Surrogate-model predictions

Task: estimate the ML-estimated HSE06 result for Fe_i-Nb_Hf in monoclinic HfO2 (remark: shallow levels aren't counted).
Answer: trap level Et − Ev (-/2-) 5.55 eV

Q: What does surrogate HSE06 give for P on Al's site next to a vacancy of O in θ-Al2O3 in C2/m (remark: shallow levels aren't counted)?
A: The trap level Et − Ev (-/2-) is 5.57 eV.

Q: What does ML-predicted HSE06 give for O_Si-F_C in 4H-CSi (remark: shallow levels aren't counted)?
A: The trap level Et − Ev (2+/+) is 1.2 eV.